# Output of a DFT surrogate for known or invented materials (not simulated directly)

film of ScP on ZnO (0001); ML-DFT-r2SCAN; areal energy density of the interface: -2.6 J/m^2
Te (10-10) [P3121]/CdCN2 (11-20) [R-3m], coincidence cell 2; ML-r²SCAN+rVV10 with HSE06 band edges; ΔE_v (Te relative to CdCN2): 0.7 eV
amorphous Ge0.17As0.23Sb0.22Te0.15S0.23; an ML model of a learned potential; mass density ρ_m: 4.8 g/cm³
NaAs3(312) in I-42d; ML-r²SCAN+rVV10; surface formation energy: 0.4 J/m^2